{"formula": "Cd3ZnTe4", "sg": "R3m, No. 160", "case": "(01-15) facet", "xc": "ML-r2SCAN+rVV10", "ionization potential [eV]": 5.42}
{"formula": "Cu2CdSiS4", "sg": "P-1, No. 2", "case": "(100) facet", "xc": "ML-r2SCAN+rVV10", "ionization potential [eV]": 5.29}
{"formula": "HfZr2SnO8", "sg": "P-1", "case": "(211) surface", "xc": "ML-r2SCAN", "ionization potential [eV]": 7.12}
{"formula": "Cs2K3Rb3Be3I16", "sg": "P-1, No. 2", "case": "(-112) facet", "xc": "ML-r2SCAN", "ionization potential [eV]": 5.78}
{"formula": "CuCo4O5", "sg": "Pnnm", "case": "(510) surface", "xc": "ML-r2SCAN", "ionization potential [eV]": 4.33}
{"formula": "NaCrZrO4", "sg": "P21/c, No. 14", "case": "(100) facet", "xc": "ML-r2SCAN", "ionization potential [eV]": 3.06}
{"formula": "TaSbO5", "sg": "Pnma", "case": "(011) surface", "xc": "ML-r2SCAN", "ionization potential [eV]": 7.40}
{"formula": "Sr(BF4)F", "sg": "C2/c, No. 15", "case": "(110) facet", "xc": "ML-r2SCAN+U", "ionization potential [eV]": 9.57}
{"formula": "TiP2Se6", "sg": "Fdd2, No. 43", "case": "(010) facet", "xc": "ML-r2SCAN", "ionization potential [eV]": 6.00}
{"formula": "Sr2Pt3O8", "sg": "R-3m, No. 166", "case": "(0001) facet", "xc": "ML-r2SCAN", "ionization potential [eV]": 1.95}
{"formula": "CuO", "sg": "C2/c, No. 15", "case": "(111) facet", "xc": "ML-r2SCAN+U+rVV10", "ionization potential [eV]": 5.72}
{"formula": "Cd2PCl2", "sg": "P21/c, No. 14", "case": "(011) facet", "xc": "ML-r2SCAN", "ionization potential [eV]": 5.64}
{"formula": "YTa2NbO6", "sg": "P21, No. 4", "case": "(100) facet", "xc": "ML-r2SCAN+U", "ionization potential [eV]": 2.89}
{"formula": "Cs2PuS3", "sg": "P21/m, No. 11", "case": "(210) facet", "xc": "ML-r2SCAN+rVV10", "ionization potential [eV]": 4.01}
{"formula": "C28H28CoN2O12", "sg": "P-1, No. 2", "case": "(1-12) facet", "xc": "ML-r2SCAN+rVV10", "ionization potential [eV]": 4.86}
{"formula": "MgInGaGeN4", "sg": "I-4, No. 82", "case": "(100) facet", "xc": "ML-r2SCAN", "ionization potential [eV]": 4.97}
{"formula": "Cu2SnS3", "sg": "Pnma, No. 62", "case": "(010) facet", "xc": "ML-r2SCAN", "ionization potential [eV]": 5.06}
{"formula": "Gd2RuO6", "sg": "C2/c, No. 15", "case": "(010) facet", "xc": "ML-r2SCAN", "ionization potential [eV]": 5.54}
{"formula": "Sr4Sn12Ir2Ru3O40", "sg": "P-3, No. 147", "case": "(02-21) facet", "xc": "ML-r2SCAN", "ionization potential [eV]": 5.89}
{"formula": "cubic KSbF6", "case": "(111) facet", "xc": "ML-r2SCAN", "ionization potential [eV]": 10.00}
{"formula": "Ga2RuO5", "sg": "P2/m, No. 10", "case": "(111) facet", "xc": "ML-r2SCAN", "ionization potential [eV]": 5.71}
{"formula": "BeGeP2", "sg": "P-4m2, No. 115", "case": "(112) facet", "xc": "ML-r2SCAN", "ionization potential [eV]": 5.57}
{"formula": "GeS", "sg": "Cmc21", "case": "(010) surface", "xc": "ML-r2SCAN+rVV10", "ionization potential [eV]": 5.03}
{"formula": "Rb2NaAc3Pb6Se12", "sg": "P4212, No. 90", "case": "(001) facet", "xc": "ML-r2SCAN", "ionization potential [eV]": 4.36}